{"compound": "AlV3CoO10", "space_group": "P4bm", "method": "ML-r2SCAN+U shifted to the HSE06 gap", "double refraction for 589 nm light": 0.07}